C3H5CsV2O5 in Pnnm | ML-hybrid DFT (HSE06) | predicted energy gap 2.81 eV
Ru2MnCr in Fm-3m | ML-DFT (r2SCAN) (remark: without LO-TO splitting) | highest Γ-point phonon frequency 248 cm⁻¹
junction between AlP and GaAsP (75% P) grown on GaAs(001) | ML-HSE06+SOC (remark: this method failed a lab check) | conduction band offset ΔEc (positive if lower in AlP) 0.46 eV
RuZr on a-SiO2 | ML-DFT (r2SCAN) (remark: a learned potential made the glass) | unrelaxed work of adhesion 2.23 J/m²